Estimates from a network trained on simulations for materials that may not exist (not simulated directly):

Calculations on Ca<sub>16</sub>CuSi<sub>7</sub>O<sub>32</sub> (space group P1) with ML-HSE06 yield a predicted band-gap energy of 2.16 eV.

With ML-r2SCAN+rVV10, we obtain for Sc<sub>2</sub>SiTe<sub>2</sub>Sb<sub>2</sub> (space group C2/c) a shear modulus of 32.0 GPa.